Approximate values from a learned model for real and hypothetical materials

Crystal, Space group, Method, Remark, Result
W(110) on BaO-ended BaZrO3(001) (cubic perovskite structure), -, ML-r²SCAN+rVV10 with HSE06 band edges, -, n-SBH 0.88 eV
amorphous Pb55Ge24Ni21 oxide, -, ML-r²SCAN+rVV10, a learned potential made the glass, formation energy -1.49 eV per atom
CaPt2Ga2, P4/nmm, ML-r2SCAN meta-GGA, -, ωp 4.68 eV
Ba2Al2O5, #74, "ML-r²SCAN, quasi-harmonic to first order", -, r²SCAN orientation-averaged coefficient of linear thermal expansion at 300 K 11.1 10⁻⁶/K